Estimates from a network trained on simulations for known or invented materials:

## amorphous Fe56P23Si10Ta11
ML-r2SCAN meta-GGA results
remark: a learned potential made the glass; the modulus is about 15% above a fully relaxed glass's
modulus of elasticity in tension: 160 GPa

## a-Mo₀.₆₇N₀.₁₅Si₀.₁B₀.₀₈
ML-r2SCAN meta-GGA results
remark: a learned potential made the glass; the modulus is about 15% above a fully relaxed glass's
modulus of elasticity in tension: 214 GPa

## a-Te₀.₆₉Y₀.₁₈Lu₀.₁₃O₁.₈₅
ML-r²SCAN+rVV10 results
remark: a learned potential made the glass
modulus of elasticity in tension: 51 GPa

## a-Si₀.₆₆Ti₀.₂₁B₀.₁₃O₁.₉₄
ML-r²SCAN+rVV10 results
remark: a learned potential made the glass
modulus of elasticity in tension: 57 GPa

## a-N₀.₄₅Si₀.₄H₀.₀₈O₀.₀₇ (mass density 2.879 g cm⁻³)
ML-r²SCAN+rVV10 results
remark: a learned potential made the glass
modulus of elasticity in tension: 225 GPa

## amorphous Fe₀.₇₄B₀.₁₆Sc₀.₁ alloy
ML-r2SCAN meta-GGA results
remark: a learned potential made the glass; the modulus is about 15% above a fully relaxed glass's
modulus of elasticity in tension: 139 GPa

## amorphous Fe56Ni24Hf13B7
ML-r2SCAN meta-GGA results
remark: a learned potential made the glass; the modulus is about 15% above a fully relaxed glass's
modulus of elasticity in tension: 133 GPa

## a-Mn₀.₉B₀.₀₅N₀.₀₅ (mass density 2.846 g cm⁻³)
ML-r²SCAN+rVV10 results
remark: a learned potential made the glass
modulus of elasticity in tension: 186 GPa

## a-Si₀.₇₃Li₀.₁₆Al₀.₁₁O₁.₇₁
ML-r²SCAN+rVV10 results
remark: a learned potential made the glass
modulus of elasticity in tension: 69 GPa

## a-Zn₀.₆₆La₀.₃₄O₁.₁₇
ML-r²SCAN+rVV10 results
remark: a learned potential made the glass
modulus of elasticity in tension: 79 GPa

## amorphous Hf68Al32 oxynitride with 49% N
ML-r²SCAN+rVV10 results
remark: a learned potential made the glass
modulus of elasticity in tension: 169 GPa

## a-Mg₀.₃₆Te₀.₂₈Se₀.₁₉Sb₀.₁₇
ML-r²SCAN+rVV10 results
remark: a learned potential made the glass
modulus of elasticity in tension: 35 GPa

## amorphous Sn61Zn21Ga18 oxide
ML-r²SCAN+rVV10 results
remark: a learned potential made the glass
modulus of elasticity in tension: 123 GPa

## a-Hf₀.₃₅Zn₀.₃₂In₀.₁₈Ga₀.₁₅O₁.₅₁
ML-r²SCAN+rVV10 results
remark: a learned potential made the glass
modulus of elasticity in tension: 115 GPa

## amorphous hafnium zirconium oxynitride (Zr/(Hf+Zr) = 0.4, N/(N+O) = 0.6)
ML-r²SCAN+rVV10 results
remark: a learned potential made the glass
modulus of elasticity in tension: 160 GPa

## a-Ca₀.₄₁Hf₀.₃₃La₀.₂₆O₁.₄₆
ML-r²SCAN+rVV10 results
remark: a learned potential made the glass
modulus of elasticity in tension: 91 GPa

## amorphous La47Al30Ge23 oxide
ML-r²SCAN+rVV10 results
remark: a learned potential made the glass
modulus of elasticity in tension: 86 GPa

## amorphous hafnium silicon oxynitride (Si/(Hf+Si) = 0.28, N/(N+O) = 0.35)
ML-r²SCAN+rVV10 results
remark: a learned potential made the glass
modulus of elasticity in tension: 149 GPa

## amorphous Si78Sr17B5 oxide
ML-r²SCAN+rVV10 results
remark: a learned potential made the glass
modulus of elasticity in tension: 60 GPa

## amorphous Si18Sb6Se76
ML-r²SCAN+rVV10 results
remark: a learned potential made the glass
modulus of elasticity in tension: 13 GPa

## amorphous In32Al29Ge24Zn15 oxide
ML-r²SCAN+rVV10 results
remark: a learned potential made the glass
modulus of elasticity in tension: 104 GPa

## amorphous Al53Mg31Si12Sr4 oxide
ML-r²SCAN+rVV10 results
remark: a learned potential made the glass
modulus of elasticity in tension: 121 GPa

## a-Se₀.₇₈Na₀.₂₂
ML-r²SCAN+rVV10 results
remark: a learned potential made the glass
modulus of elasticity in tension: 16 GPa

## a-In₀.₆₉Si₀.₁₆Ga₀.₁₅O₁.₅₈
ML-r²SCAN+rVV10 results
remark: a learned potential made the glass
modulus of elasticity in tension: 101 GPa

## amorphous silicon aluminum boron oxynitride (Al/(Si+Al+B) = 0.19, B/(Si+Al+B) = 0.13, N/(N+O) = 0.05)
ML-r²SCAN+rVV10 results
remark: a learned potential made the glass
modulus of elasticity in tension: 72 GPa

## a-Te₀.₆₈Zn₀.₂₂Se₀.₁
ML-r²SCAN+rVV10 results
remark: a learned potential made the glass
modulus of elasticity in tension: 23 GPa

## a-La₀.₅₇Te₀.₃₇S₀.₀₆
ML-r²SCAN+rVV10 results
remark: a learned potential made the glass
modulus of elasticity in tension: 43 GPa

## a-Si₀.₆₉K₀.₃₁O₁.₅₄
ML-r²SCAN+rVV10 results
remark: a learned potential made the glass
modulus of elasticity in tension: 40 GPa

## a-Hf₀.₇B₀.₃O₁.₈₅
ML-r²SCAN+rVV10 results
remark: a learned potential made the glass
modulus of elasticity in tension: 125 GPa

## a-ZrAlTaOx (Zr:Al:Ta = 61:32:7)
ML-r²SCAN+rVV10 results
remark: a learned potential made the glass
modulus of elasticity in tension: 141 GPa

## a-Ge₀.₇₅Nb₀.₁₁Ga₀.₀₈Zr₀.₀₆O₂.₀₂
ML-r²SCAN+rVV10 results
remark: a learned potential made the glass
modulus of elasticity in tension: 49 GPa

## a-Se₀.₆Si₀.₂₉Ge₀.₁₁
ML-r²SCAN+rVV10 results
remark: a learned potential made the glass
modulus of elasticity in tension: 17 GPa